Approximate values: calculated results with some random noise added.

Turning to Mg at the Sc position next to Zr at the Sc position in cubic Sc2O3 (Ia-3), the approximate hybrid DFT (HSE06) E_b for neutral pair from neutral constituents (positive means attraction) amounts to about 4.7 eV.
Estimated E_b for neutral pair from neutral constituents (positive means attraction) for Mg on In's site next to a vacancy of In in zinc-blende InP (F-43m) (remark: Mg_In–v_In(0) can rearrange into a lower defect; the host may rearrange around Mg_In–v_In(0); Mg_In–v_In can rearrange into a lower defect; v_In(0) can rearrange into a lower defect; the host may rearrange around v_In(0); v_In can rearrange into a lower defect) (approximate hybrid DFT (HSE06)): 2.01 eV.
As for a film of MoO3(100) (Pnma) on MgTi2O5(001) (Cmcm), the CBO (MoO3 − MgTi2O5) with approximate r2SCAN+rVV10 with HSE06 band edges comes out at about -3.33 eV.
The approximate hybrid DFT (HSE06) result for the E(1+/0) - E_VBM of Ca at the Ga position next to Cd at the Ga position in hexagonal GaN is about -0.30 eV.
Evaluating the ΔE for solute transfer (bulk In0.5Ga0.5P → bulk In0.5Al0.5P) for Se replacing P at the interface between In0.5Al0.5P and the In0.5Ga0.5P(001) substrate (incorporated dose: 1.55x10^14 at/cm2) with approximate hybrid DFT (HSE06) gives 0.09 eV.
Entry for Sb_Ge or Sb_Si at the Si0.5Ge0.5/Si(110) interface (incorporated dose: 1.19x10^14 at/cm2) (remark: the alloy is an ordered stand-in): approximate DFT (r2SCAN) ΔE_seg (Si0.5Ge0.5 bulk → interface) = about 0.01 eV.
At the approximate DFT (r2SCAN) level, the ΔE_seg (In0.25Ga0.75As bulk → interface) for S replacing As at the interface between In0.25Ga0.75As and the GaAs(001) substrate (incorporated dose: 0.78x10^14 at/cm2) is about 0.1 eV.
The E_b for E_F at the VBM (positive means attraction) that approximate hybrid DFT (HSE06) assigns to La at the Zr position next to La at the Zr position in ZrSiO4 (I4_1/amd) is about 0.08 eV.
For the φ_Bp for a NbGe2/ZnS(001) stack (remark: this method failed a lab check: a barrier's change between two contacts on one III–V crystal; this method failed a lab check: a barrier's change between two nitrides or other such compounds on Si or Ge), the approximate r2SCAN with HSE06 band edges value is 2.2 eV.
We consider C at the Al position next to Ge at the Al position in α-Al2O3 (R-3c) (remark: C_Al–Ge_Al(-4) can rearrange into a lower defect; C_Al–Ge_Al(-4) has rearranged away from the named sites; the host may rearrange around C_Al–Ge_Al(-4); C_Al–Ge_Al(-4) may not be converged; the host may rearrange around C_Al(-3)), for which the approximate hybrid DFT (HSE06) E_b for C_Al³⁻ + Ge_Al¹⁻ -> (C_Al-Ge_Al)⁴⁻ (positive means attraction) is 1.55 eV.
The value we adopt for the approximate DFT (r2SCAN) relative energy of the most stable configuration found at 2.99 Å separation (q = +2, closest pair set to zero) of C at the B position next to O at the N position in BN (F-43m) is about -1.06 eV.
Next is a Pt2Si/Si(110) stack, with interfacial Sb (remark: this method failed its lab check), where approximate r2SCAN with HSE06 band edges puts the φ_Bn at about 0.6 eV.
Approximate hybrid DFT (HSE06) predicts the E(3+/1+) - E_VBM for C at the N position next to Zr at the Al position in wurtzite AlN (P6_3mc) to be 0.50 eV.
Within the approximate hybrid DFT (HSE06) approximation, the E_b for neutral pair from neutral constituents (positive means attraction) for Sr at the Hf position next to Zr at the Hf position in polar orthorhombic HfO2 (Pca2_1) takes the value 0.3 eV.
